Estimated by a model fitted to DFT

estimated r2SCAN+rVV10 predicts that Pm-3n Mo3Si(111) on R-3m Y2C(0001) has a W_sep of 3.14 J/m². estimated r2SCAN+rVV10 predicts that Ir (111) on a Ni2B (101) substrate has a W_sep of 4.94 J/m².